compound & symmetry & functional & remark & result \\
\hline
As2Ga4SnTe(121) slab & I-4 & ML-r2SCAN+rVV10 & - & surface formation energy 0.8 J m-2 \\
Ba2C3O15Si2Sr3 & Pmmn & ML-r2SCAN & without LO-TO splitting & highest-frequency Γ mode without LO–TO splitting 1507 cm-1 \\